Machine-learning estimates, not calculations

{"formula": "cubic MgAl₂O₄(110) with an antifluorite Ir₂P(110) overlayer", "xc": "ML-predicted r2SCAN+rVV10", "remark": "this method failed a lab check: work of separation", "work per unit area to separate the interface into two free surfaces [J/m²]": 1.5}
{"formula": "I4/mcm Fe2B(101) on P4/mmm Sr2Nb5O9(001)", "xc": "ML-predicted r2SCAN+rVV10", "work per unit area to separate the interface into two free surfaces [J/m²]": 2}